Machine-learning estimates, not calculations

| Formula | Method | Remark | Interfacial work of separation [J/m2] |
|---|---|---|---|
| Ni(001)/α-silicon nitride-structured Si3N4(0001) | estimated r²SCAN+rVV10 | this method failed its lab check | 3 |